# ML estimates (not calculations)

crystal, theory, remark, result
glassy Ba0.48Si0.37Ta0.15O0.935N0.44, ML-DFT (r2SCAN), a learned potential made the glass, predicted gap with tail states 2.81 eV
glassy Ge39Sb13S48, ML-hybrid DFT (HSE06), a learned potential made the glass, predicted Eg excluding tail states 1.90 eV
amorphous Si54La46 oxynitride with 35% N, ML-DFT (r2SCAN), a learned potential made the glass, predicted gap with tail states 3.18 eV
glassy As37Sn7Sb5S51, ML-r2SCAN+D3, a learned potential made the glass, predicted Eg excluding tail states 1.76 eV
glassy 46.8MgO-46.8SiO2-4.8La2O3-1.6Ta2O5 (mol%), ML-DFT (r2SCAN), a learned potential made the glass, predicted gap with tail states 4.30 eV
amorphous Sc66Ta34 oxynitride with 18% N, ML-DFT (r2SCAN), a learned potential made the glass, predicted gap with tail states 3.10 eV
glassy 61.1TeO2-14.6Ta2O5-13.2Al2O3-11.1La2O3 (mol%), ML-DFT (r2SCAN), a learned potential made the glass, predicted gap with tail states 2.99 eV
glassy 81Al2O3-5.7Y2O3-3.8Sc2O3-9.5SiO2 (mol%), ML-DFT (r2SCAN), a learned potential made the glass, predicted gap with tail states 4.23 eV
glassy 72.6SiO2-27.4Y2O3 (mol%), ML-DFT (r2SCAN), a learned potential made the glass, predicted gap with tail states 4.68 eV
amorphous La45Si31Ta24 oxynitride with 37% N, ML-hybrid DFT (HSE06), a learned potential made the glass, predicted gap with tail states 3.80 eV
glassy Si37Sb27Te36, ML-r2SCAN+D3, a learned potential made the glass, predicted Eg excluding tail states 1.10 eV
glassy Ge24S76, ML-r2SCAN+D3, a learned potential made the glass, predicted Eg excluding tail states 2.45 eV
amorphous Si63Sc28Ti9 oxide, ML-DFT (r2SCAN), a learned potential made the glass, predicted gap with tail states 3.48 eV
glassy 67.5MgO-21.9Y2O3-10.6La2O3 (mol%), ML-DFT (r2SCAN), a learned potential made the glass, predicted gap with tail states 3.72 eV
glassy 50.3SiO2-40.4MgO-9.3Ta2O5 (mol%), ML-DFT (r2SCAN), a learned potential made the glass, predicted gap with tail states 4.07 eV
glassy As49Ge11S29Se11, ML-hybrid DFT (HSE06), a learned potential made the glass, predicted Eg excluding tail states 2.14 eV